Machine-learning estimates, not calculations

SrTiO3(100) on HfSe3(001) was studied in ML-estimated r2SCAN+rVV10, where its interfacial work of separation equals 0.48 J/m2.
Within ML-estimated r2SCAN+rVV10, Pnma SrNbO3(010) on P-3m1 Ti2O(01-11) is found to have an interfacial work of separation of 2.76 J/m2.